Estimates, from a fitted model

For each compound: ML-estimated band gap energy [eV]; ML-estimated heat of formation [eV/atom]
KScSe2, 2.43 -1.84
K1.6Rb6.4PbO6, 2.21 -1.38
Al0.49Sb1.51Se0.3, 0.68 -0.26
Y2Ga4O9, 4.86 -2.86
Gd4Ti(SO)4, 1.11 -3.00
Hf0.99Y0.01O1.925, 5.85 -3.92
YAlCd2S5, 2.94 -1.38
ScCuS1.98Se0.02, 1.86 -1.50